Properties predicted by machine learning.

Crystal, Theory, Remark, E_c(second layer) - E_c(first layer) [eV]
lead hafnate/potassium tantalate interface (substrate: YInO3(001)), an ML model of a dielectric-dependent hybrid + spin-orbit coupling, this method failed a lab check, -0.40
YGa0.75Lu0.25O3/PbTiO3 on PrScO3(001), an ML model of a dielectric-dependent hybrid + spin-orbit coupling, this method failed a lab check, -2.38
SrxCa1−xSnO3 (x = 0.5)/SrxCa1−xHfO3 (x = 0.5) interface (substrate: LaAl0.75Ga0.25O3(001)), an ML model of a dielectric-dependent hybrid + spin-orbit coupling, this method failed a lab check, 1.63
CaxBa1−xSnO3 (x = 0.5)/LaxY1−xScO3 (x = 0.5) interface (substrate: LaScO3(001)), an ML model of a dielectric-dependent hybrid + spin-orbit coupling, this method failed a lab check, 3.02
β-(ScxGa1−x)2O3 (x = 0.25)/β-Al0.25In0.25Ga1.5O3 interface (substrate: β-AlIn0.5Ga0.5O3(001)), an ML model of a dielectric-dependent hybrid + spin-orbit coupling, this method failed a lab check, -0.44
Sr0.5Pb0.5SnO3/SrSnO3 on SrTiO3(001), an ML model of a dielectric-dependent hybrid + spin-orbit coupling, this method failed a lab check, -0.08
strontium stannate/strontium hafnate interface (substrate: KTaO3(001)), an ML model of a dielectric-dependent hybrid + spin-orbit coupling, this method failed a lab check, 2.09
YxBi1−xScO3 (x = 0.5)/AgNbxSb1−xO3 (x = 0.25) interface (substrate: KTaO3(001)), an ML model of a dielectric-dependent hybrid + spin-orbit coupling, this method failed a lab check, -2.64
β-Ga2O3/β-AlxIn1−xGaO3 (x = 0.5) interface (substrate: β-Al1.25Ga0.75O3(001)), an ML model of a dielectric-dependent hybrid + spin-orbit coupling, this method failed a lab check, -0.13
lead hafnate/KTaxSb1−xO3 (x = 0.25) interface (substrate: LaIn0.5Lu0.5O3(001)), an ML model of a dielectric-dependent hybrid + spin-orbit coupling, this method failed a lab check, -2.13
β-AlGaO3/β-Al0.25In0.25Ga1.5O3 on β-In0.5Ga1.5O3(−201), an ML model of a dielectric-dependent hybrid + spin-orbit coupling, this method failed a lab check, -0.61
KxAg1−xNbO3 (x = 0.5)/CaxPb1−xSnO3 (x = 0.5) interface (substrate: SrTiO3(001)), an ML model of a dielectric-dependent hybrid + spin-orbit coupling, this method failed a lab check, 1.36
potassium niobate/YGaxLu1−xO3 (x = 0.25) interface (substrate: BaHf0.25Ge0.75O3(001)), an ML model of a dielectric-dependent hybrid + spin-orbit coupling, this method failed a lab check, 3.37
β-(InxGa1−x)2O3 (x = 0.125)/β-AlGaO3 interface (substrate: β-Al0.25In0.25Ga1.5O3(001)), an ML model of a dielectric-dependent hybrid + spin-orbit coupling, this method failed a lab check, 0.99
β-Al0.25In0.25Ga1.5O3/β-Al1.5In0.5O3 on β-Ga2O3(001), an ML model of a dielectric-dependent hybrid + spin-orbit coupling, this method failed a lab check, 0.78
β-Al0.75In0.5Ga0.75O3/β-Al1.5In0.5O3 on β-Ga2O3(−201), an ML model of a dielectric-dependent hybrid + spin-orbit coupling, this method failed a lab check, 0.81
β-In0.25Ga1.75O3/β-Al0.75Ga1.25O3 on β-Al1.5Ga0.5O3(010), an ML model of a dielectric-dependent hybrid + spin-orbit coupling, this method failed a lab check, 1.16
Ba0.5Pb0.5Hf0.25Ti0.75O3/SrxPb1−xSnO3 (x = 0.5) interface (substrate: BaSnO3(001)), an ML model of a dielectric-dependent hybrid + spin-orbit coupling, this method failed a lab check, 0.19
barium stannate/strontium hafnate interface (substrate: BaSn0.75Ge0.25O3(001)), an ML model of a dielectric-dependent hybrid + spin-orbit coupling, this method failed a lab check, 3.21
lead hafnate/Y0.5Bi0.5Sc0.75Lu0.25O3 interface (substrate: PbSnO3(001)), an ML model of a dielectric-dependent hybrid + spin-orbit coupling, this method failed a lab check, 0.73
BaSn0.25Ti0.75O3/LaAl0.25Sc0.75O3 on SmScO3(001), an ML model of a dielectric-dependent hybrid + spin-orbit coupling, this method failed a lab check, 2.82
β-Ga2O3/β-(AlxIn1−x)2O3 (x = 0.375) interface (substrate: β-Al1.25In0.5Ga0.25O3(010)), an ML model of a dielectric-dependent hybrid + spin-orbit coupling, this method failed a lab check, -0.34
CaZr0.5Ge0.5O3/SrTiO3 on CaHfO3(001), an ML model of a dielectric-dependent hybrid + spin-orbit coupling, this method failed a lab check, -2.23
PbHfO3/KTaO3 on PbHf0.75Sn0.25O3(001), an ML model of a dielectric-dependent hybrid + spin-orbit coupling, this method failed a lab check, -0.67
CaHfxSn1−xO3 (x = 0.25)/strontium stannate interface (substrate: Ba0.5Ca0.5HfO3(001)), an ML model of a dielectric-dependent hybrid + spin-orbit coupling, this method failed a lab check, -1.11
β-(AlxGa1−x)2O3 (x = 0.25)/β-AlInxGa1−xO3 (x = 0.5) interface (substrate: β-Ga2O3(010)), an ML model of a dielectric-dependent hybrid + spin-orbit coupling, this method failed a lab check, -0.44
KTaxSb1−xO3 (x = 0.5)/potassium niobate interface (substrate: LaScO3(001)), an ML model of a dielectric-dependent hybrid + spin-orbit coupling, this method failed a lab check, -1.34
silver niobate/calcium titanate interface (substrate: GdScO3(001)), an ML model of a dielectric-dependent hybrid + spin-orbit coupling, this method failed a lab check, 0.76
PbHfO3/PbTiO3 on KNbO3(001), an ML model of a dielectric-dependent hybrid + spin-orbit coupling, this method failed a lab check, -0.35
β-(AlxGa1−x)2O3 (x = 0.75)/β-(AlxGa1−x)2O3 (x = 0.625) interface (substrate: β-Al0.5Ga1.5O3(−201)), an ML model of a dielectric-dependent hybrid + spin-orbit coupling, this method failed a lab check, -0.19
β-(AlxGa1−x)2O3 (x = 0.25)/β-(AlxGa1−x)2O3 (x = 0.625) interface (substrate: β-Al1.25In0.25Ga0.5O3(010)), an ML model of a dielectric-dependent hybrid + spin-orbit coupling, this method failed a lab check, 0.84
YxBi1−xScO3 (x = 0.5)/BaSnxGe1−xO3 (x = 0.5) interface (substrate: BaTiO3(001)), an ML model of a dielectric-dependent hybrid + spin-orbit coupling, this method failed a lab check, -3.21